Estimated by a model fitted to DFT

We ran ML-predicted HSE06 on the nearest-neighbour configuration of B at a site normally held by N and the Cr interstitial in hexagonal BN and found that its energy gain upon B_N(-1) + Cr_i(+1) → B_N–Cr_i(0) is 4.03 eV.
We ran ML-HSE06 on one F atom in an interstitial position and a single Y atom replacing Ge side by side in alpha-quartz GeO2 and found that its binding energy of the +1 complex is 1.43 eV.